Estimates for ideal, clean interfaces

[surrogate r2SCAN+rVV10] ZnSe (100) covered by SnF₄ (001): work per unit area to separate the interface into two free surfaces = 0.52 J/m2